Surrogate-model predictions for materials that may not exist (not simulated directly)

Within ML-r2SCAN+rVV10, AcNaI4 (C2/m, monoclinic) is found to have a mean electron effective mass of 0.8 m_e.
Ba6Ca2TiNb6GeO27 (Fm-3m) was studied in ML-PBE0, where its static dielectric constant equals 115.